Q: What does ML-DFT-HSE06 give for Yb2GeS4 in P2_1/m?
A: The predicted band gap E_g is 1.48 eV.

Task: estimate the ML-DFT-r2SCAN result for Fe and Co on each other's sites in Fe5CoNi6 in Immm (charge: 0).
Answer: ΔE for site exchange of a nearby atom pair 0.07 eV